These calculated values have been blurred a little, so none is exact

4H-SiC, nearest-neighbor pair of a missing Si atom and substitutional O on the C sublattice
functional: approximate HSE06
transition level above valence band (0/-1): 1.9 eV

quartz-type GeO2, Hf_Ge-V_Ge complex
functional: approximate HSE06
transition level above valence band (0/-1): 3.11 eV

InGaZnO4 (P2/m), Zn in place of one Ga atom, an ordered alloy
functional: approximate HSE06
+1/0 ionization level above the VBM: -0.35 eV

wurtzite AlN, complex of an extra, interstitial N atom and an extra, interstitial N atom
functional: approximate HSE06
ε(-1/-2) − E_V: 3.22 eV

silicon, missing Si atom beside S at a Si site
functional: approximate HSE06
energy of the 0/-1 transition above the valence band top: 0.8 eV

β-Si3N4, single Ti atom replacing Si next to the Si vacancy
functional: approximate HSE06
remark: Ti_Si–v_Si(0) can rearrange into a lower defect; the host may rearrange around Ti_Si–v_Si(0); the host may rearrange around Ti_Si–v_Si(-1); Ti_Si–v_Si can rearrange into a lower defect
0/-1 ionization level above the VBM: 0.94 eV

Hf0.5Zr0.5O2 in hafnia's polar orthorhombic form, with Hf and Zr in alternate (001) planes, interstitial H beside a W atom occupying a Hf site
functional: approximate HSE06
remark: some electrons of W_Hf–H_i(-3) may be the host's own; some electrons of W_Hf–H_i(-5) may be the host's own; W_Hf–H_i(-5) may not be converged; the host may rearrange around W_Hf–H_i(-5)
ε(-3/-5) − E_V: 5.51 eV

MgO (Fm-3m), Li on the Mg sublattice immediately neighbouring one Li atom in place of a host Mg atom
functional: approximate HSE06
energy of the -1/-2 transition above the valence band top: 0.72 eV

rhombohedral LaAlO3, Ca substituting for La next to N on the O site
functional: approximate HSE06
remark: Ca_La–N_O(+5) may not be converged
thermodynamic +5/+4 level above the valence band: -0.09 eV

monoclinic HfO2, single N interstitial with N at an interstitial site as its nearest neighbour
functional: approximate HSE06
ε(+4/+2) referenced to the valence band edge: 0.64 eV

rutile SnO2, Ta substituting for Sn beside N substituting for O
functional: approximate HSE06
remark: N_O–Ta_Sn(+6) may not be converged; the host may rearrange around N_O–Ta_Sn(+6)
+6/+1 level relative to the VBM: 1.25 eV

β-Ga2O3, Li on Ga's site next to Si on Ga's site
functional: approximate HSE06
E(0/-1) − E_VBM: 1.62 eV

α-Al2O3 (R-3c), single Si atom replacing Al with a single La atom replacing Al as its nearest neighbour
functional: approximate HSE06
location of ε(+3/+2) above the valence band edge: 0.14 eV

wurtzite GaN, Li substituting for Ga in the first coordination shell of substitutional Fe on the Ga site
functional: approximate HSE06
transition level above valence band (+1/0): -0.13 eV

alpha-quartz SiO2 (P3221), sulfur in place of one oxygen atom next to a missing oxygen atom
functional: approximate HSE06
ε(0/-1) − E_V: 7.83 eV

monoclinic ZrO2 (P21/c), complex of a gallium atom occupying a zirconium site and tantalum substituting for zirconium
functional: approximate HSE06
remark: some electrons of Ga_Zr–Ta_Zr(-3) may be the host's own
ε(-1/-3) referenced to the valence band edge: 4.67 eV